Machine-learning estimates, not calculations

SiC₂N₄(111) covered by Pa(110) by ML-estimated r²SCAN+rVV10 (remark: this method failed a lab check: work of separation) -> interfacial work of separation 2 J/m2
R-3m MoB2(10-14) on P63/mmc Re(0001) by ML-estimated r²SCAN+rVV10 -> interfacial work of separation 4.4 J/m2
NbB(010) covered by TiAl₃(112) by ML-estimated r²SCAN+rVV10 -> interfacial work of separation 4 J/m2
Bi₂O₃(010) covered by RbHoSe₂(0001) by ML-estimated r²SCAN+rVV10 -> interfacial work of separation 0.4 J/m2
body-centered cubic W(100) covered by Ag(100) by ML-estimated r²SCAN+rVV10 -> interfacial work of separation 2.9 J/m2
PtSb(101̄0) covered by SrNbO₃(010) by ML-estimated r²SCAN+rVV10 -> interfacial work of separation 1.5 J/m2
Cu₂O(111) covered by LiI(110) by ML-estimated r²SCAN+rVV10 -> interfacial work of separation 0.9 J/m2
Pr₂O₂S(0001) covered by ilmenite-type CaSnO₃(0001) by ML-estimated r²SCAN+rVV10 -> interfacial work of separation 0.8 J/m2